Machine-learning estimates, not calculations

4H-silicon carbide, Co-Ga pair (Co(Si)–Ga(C)) | ML-estimated HSE06 (remark: shallow levels aren't counted) | (2-/3-) charge transition level above the VBM 3.03 eV
monoclinic hafnia (P2_1/c), Ba-Li pair (Ba(Hf)–Li(Hf)) | estimated HSE06 (remark: shallow levels aren't counted) | (3-/5-) charge transition level above the VBM 2.83 eV
monoclinic zirconium dioxide, C-W pair (C(O)–W(Zr)) | ML-HSE06 (remark: shallow levels aren't counted) | (-/2-) charge transition level above the VBM 4.67 eV
molybdenite (molybdenum disulphide) (P6_3/mmc), Ag-Ti pair (Ag(Mo)–Ti(Mo)) | surrogate HSE06 (remark: shallow levels aren't counted) | (-/2-) charge transition level above the VBM 0.76 eV
θ-Al2O3 (C2/m), Re on Al's site next to a vacancy of Al | estimated HSE06 (remark: shallow levels aren't counted) | (0/-) charge transition level above the VBM 1.74 eV
α-gallium(III) nitride, C-C pair (C(N)–C(i)) | ML-estimated HSE06 (remark: shallow levels aren't counted) | (2+/+) charge transition level above the VBM 0.1 eV
IGZO (P2/m), Mn-W pair (Mn(Ga)–W(In)), an ordered alloy | ML-estimated HSE06 (remark: shallow levels aren't counted) | (3+/2+) charge transition level above the VBM 2.03 eV
hafnium orthosilicate (I4_1/amd), Fe-C pair (Fe(Hf)–C(i)) | surrogate HSE06 (remark: shallow levels aren't counted) | (-/2-) charge transition level above the VBM 4.62 eV
diamond cubic Si (Fd-3m), Sb on Si's site next to interstitial Co | ML-estimated HSE06 (remark: shallow levels aren't counted) | (+/0) charge transition level above the VBM 0.98 eV